Rough figures, taken from calculations and perturbed at random.

Within approximate dielectric-dependent hybrid + SOC, the VBO (β-Al0.75Ga1.25O3 relative to β-AlIn0.5Ga0.5O3) for β-Al0.75Ga1.25O3/β-AlIn0.5Ga0.5O3 on β-Ga2O3(001) (remark: this method failed a lab check: barrier for holes) comes to about -0.02 eV.
In the case of the antimony dopant replacing silicon at site 3 of atomic plane 4 (coordinated by 4 Si) at the interface between silicon and amorphous Ni0.50Si0.50, sample 4, the segregation energy ΔE_seg vs. bulk from approximate r²SCAN (VASP, relaxed) is about -0.8 eV.
The table lists the approximate r2SCAN meta-GGA interfacial segregation energy relative to bulk AlN for As in place of N at the interface of AlN on GaN(0001) (0.71×10¹⁴ per cm²) as -1.4 eV.
For a system consisting of Va_In-mediated Ca_In diffusion in In1 P1 (net charge -4) (remark: The guest and the vacancy have formal charges of one sign, so they may repel, and be kept together only by the definition), the approximate HSE06 hybrid DFT energy barrier for three-dimensional migration is 1.57 eV.
For Va_Ir-mediated Cr_Ir diffusion in Ir, we find the approximate r2SCAN meta-GGA vacancy–solute binding energy (positive values indicate attraction) to be -0.2 eV.
The value we adopt for the approximate HSE06 + SOC VBO (InP relative to InAs0.3125P0.6875) of indium phosphide/InAs0.3125P0.6875, coherently strained to (001)-oriented InP is about -0.19 eV.
We report the approximate HSE06 hybrid DFT binding energy (Fermi energy at the conduction band edge, positive = bound) for Si on As's site next to a vacancy of B in cubic BAs (F-43m) as about -1.30 eV.
Note on tungsten carbide (10-10) on a copper tantalum telluride (110) substrate (remark: this method failed a lab check: a barrier's change between two metals on one substrate): hole Schottky barrier with approximate r²SCAN+rVV10 with HSE06 band edges is 0.57 eV.
Turning to Va_O-mediated Cl_O diffusion in rutile GeO2 (triply positive) (remark: The guest and the vacancy have formal charges of one sign, so they may repel, and be kept together only by the definition), the approximate r2SCAN meta-GGA highest TS energy among impurity hops amounts to 0.5 eV.
For the vacancy–solute binding energy (positive values indicate attraction) of Ta migration by the vacancy mechanism in Au (Fm-3m, fcc, on Au's site, paired with a vacancy of Au), approximate r2SCAN meta-GGA yields 0.1 eV.
